Predictions of a model fitted to DFT (not calculations):

| compound | symmetry | case | functional | result |
|---|---|---|---|---|
| lutetium scandate | Pnma | - | ML-DFT (r2SCAN) | high-frequency dielectric constant 4.37 |
| K1 S4 Ti2 | Pmmn | (010) surface | ML-DFT (r2SCAN) | γ$_{surf}$ 0.26 J/m2 |